Predictions of a model fitted to DFT (not first-principles results).

When ZrGaNi$_{12}$Mo$_{4}$ (space group Fm$\bar{3}$m) is calculated with ML-DFT-r2SCAN, the degree of spin polarization of the current is 9 %.
We ran ML-DFT-r2SCAN on Ag$_{5}$Zn$_{4}$Ga$_{2}$ (space group C2/m) and found that its ε$_{2}$^inter(1.5 eV) is 30.1.
When Li$_{2}$Sb$_{2}$(C$_{2}$O$_{4}$)F$_{6}$ (space group C2/c) is calculated with ML-DFT-r2SCAN, the width of the largest phonon bandgap is 407 cm-1.
We ran ML-DFT-r2SCAN on YRhCu$_{2}$Ga$_{4}$ (space group R$\bar{3}$m) and found that its solar absorptance α$_{s}$ (opaque) is 39.9 %.
When Rb3LaY2Se6 (space group C2/m) (at 300 K) is calculated with ML-r2SCAN+rVV10, the median mean free path of heat-carrying phonons is 20.6 nm.
We ran ML-DFT-r2SCAN on Pd$_{6}$GaAl$_{5}$ (space group Immm) and found that its solar absorptance α$_{s}$ (opaque) is 24.1 %.
When LaRhTeO$_{6}$ (space group P$\bar{3}$1c) is calculated with ML-DFT-r2SCAN, the polaron-renormalized electron effective mass is 8.7 m₀.
When MgRhGa (space group P-6m2) is calculated with ML-DFT-r2SCAN, the heat of formation with spin-orbit effects included is -0.52 eV per atom.
When Dy$_{2}$Hf$_{3}$TePb$_{3}$O$_{15}$ (space group P2$_{1}$2$_{1}$2$_{1}$) is calculated with ML-DFT-r2SCAN (remark: 4f levels left out), the estimated slope of E$_{g}$ versus the natural logarithm of volume is 0.40 eV.
We ran ML-DFT-r2SCAN on LaMoO$_{4}$Br (space group Pc) and found that its highest LO frequency of the IR-active modes is 946 cm-1.
We ran ML-DFT-r2SCAN on Ca3Ru2Ge7 (space group P42/mbc) and found that its bandwidth of hyperbolic dispersion is 0.000 eV.
When YTa$_{3}$O$_{9}$ (space group Pnma) is calculated with ML-r2SCAN+U shifted to the HSE06 gap, the Abbe number (ν$_{d}$) is 30.1.
When Ba$_{2}$La$_{2}$In$_{18}$Pt$_{7}$W (space group P$\bar{3}$m1) is calculated with ML-DFT-r2SCAN, the figure of merit ρλ along the optimal transport axis is 16.9 ×10⁻¹⁶ Ω m².
We ran ML-r2SCAN+rVV10 on GeC$_{2}$N$_{2}$O$_{6}$F$_{6}$ (space group P$\bar{3}$m1) and found that its magnetic moment is 0.000 μB per atom.
We ran ML-DFT-r2SCAN on TiW$_{5}$C$_{5}$ (space group C2/m) and found that its ε$_{2}$^inter(1 eV) is 37.0.
We ran ML-DFT-HSE06 on Ca$_{2}$Er$_{2}$Al$_{4}$PN$_{9}$ (space group Cmce) and found that its calculated density is 5.28 g/cm³.